Estimated by a model fitted to DFT

Q: What does ML-predicted hybrid DFT (HSE06) give for the O–Sc complex (O_Zn–Sc_In) in IGZO (P2/m, no. 10) (alloy with ordered site occupancy)?
A: The pairing energy (energy released on pairing) for p-type limit, EF = Ev is 0.18 eV.